AlGaPbO4 (space group #63)
functional: ML-r2SCAN meta-GGA
r2SCAN electronic dielectric constant: 4.15

CsRbInSb2 (space group #62)
functional: ML-HSE06 hybrid DFT
high-frequency dielectric constant: 7.00

Mg3Al2InAg3Te9 (space group #4)
functional: ML-r2SCAN meta-GGA
r2SCAN electronic dielectric constant: 6.79

Sr6Ca11C3O31 (space group #5)
functional: ML-HSE06 hybrid DFT
high-frequency dielectric constant: 2.89

AlAsS (space group #198)
functional: ML-r2SCAN meta-GGA
r2SCAN electronic dielectric constant: 10.6

NaAgGa2O4 (space group #82)
functional: ML-r2SCANh
high-frequency dielectric constant: 3.38

NH4PO3 (space group Pbcm)
functional: ML-HSE06 hybrid DFT
high-frequency dielectric constant: 2.38

Na3Co2GaO6 (space group C2/m)
functional: ML-r2SCAN+U
high-frequency dielectric constant: 4.24

RbSnGeSiP3 (space group #36)
functional: ML-r2SCAN meta-GGA
r2SCAN electronic dielectric constant: 7.80

Ba3Ge9Se4S (space group #4)
functional: ML-r2SCAN and r2SCAN+rVV10
high-frequency dielectric constant: 11.3

CaBi2O4 (space group #62)
functional: ML-PBE0
high-frequency dielectric constant: 4.91

Ca9MgB14O31 (space group #42)
functional: ML-HSE06 hybrid DFT
high-frequency dielectric constant: 2.69